According to ML-DFT-HSE06, Y3PtSi3 (C2/m) has a predicted energy band gap of 0.0 eV.
According to ML-r2SCAN+rVV10, HfTiGaB6 (P-6m2) has a K_0 of 217 GPa.
At the ML-DFT-r2SCAN level, the (112) surface of Zr3ScUS9 (Cmcm) (from the bulk band edges) shows a VBM depth below vacuum of 5.2 eV.
At the ML-DFT-r2SCAN level, As6Au5Se4 (Pbcn) shows a conduction-band effective mass of 0.5 m_0.
At the ML-r2SCAN+U level, CoAsO3 (P4mm) shows a heat of formation of -1.3 eV per atom.
At the ML-r2SCAN+rVV10 level, a film of NdS(100) (Fm-3m) on Pb(111) (Fm-3m) (remark: this method failed a lab check) shows a work of interfacial separation of 1.0 J/m^2.
At the ML-r2SCAN with HSE06 band edges level, Co/CdSe(10-10) (remark: this method failed a lab check) shows a barrier height Φ_Bn of -0.1 eV.
According to ML-BEEF-vdW, on RPBE's structures, the (100) surface plane of Cu3Te (Pm-3m) has an adsorption energy ΔE_S calculated with the BEEF-vdW functional of -0.6 eV.
At the ML-DFT-r2SCAN level, In/Ni site exchange in Zr9In6NiMo2N3 (P3m1) (charge: 0) shows a defect formation energy E_form of a closely spaced antisite pair of 1.8 eV.
According to ML-DFT-HSE06, N replacing O in Li4UO5 (I4/m) (remark: further charges may be stable) has a trap level E_t − E_v (0/−1) of 1.6 eV.
At the ML-DFT-r2SCAN level, Ti2Ni3Cu3 (Pmm2) shows a predicted energy band gap of 0.0 eV.
According to ML-DFT-r2SCAN, a-SiO2/a-HfO2 (oxide layer: 50% La + 50% U) (remark: a learned potential made the glass; this method failed a lab check; the HfO2 is largely crystalline) has a ΔVt of -0.33 V.